Estimates, from a fitted model

For each compound: ML-estimated elastic modulus [GPa]; ML-estimated melting point [kelvin]
Ti<sub>0.99</sub>Cr<sub>0.01</sub>C<sub>0.98</sub>, 464, 3294
Nd<sub>3</sub>CoAsP<sub>3</sub>, 128, 1850
Ca<sub>2</sub>Ti<sub>8</sub>CrN<sub>13</sub>, 304, 2044
Al2.9Co0.1Pd2 (space group P-3m1), 187, 1554
Ti<sub>0.885</sub>In<sub>0.084</sub>Cr<sub>0.028</sub>O<sub>0.0018</sub>, 128, 1562
Sr<sub>5</sub>Ge<sub>2</sub>N<sub>6</sub>, 95, 1579
GdS<sub>2</sub>, 105, 1835
Nb2SiC, 298, 2365
V<sub>0.59</sub>Hf<sub>0.41</sub>N, 359, 2592
MgPtF<sub>6</sub>, 66, 952
Zr<sub>3</sub>Nb<sub>2</sub>C<sub>3</sub>N<sub>2</sub>, 438, 2968
PdC, 158, 1426
VAl0.044C0.836, 378, 2538
TiCoNi, 201, 1429
Al2BIr15, 412, 2175
GeSe0.2O1.8, 77, 1268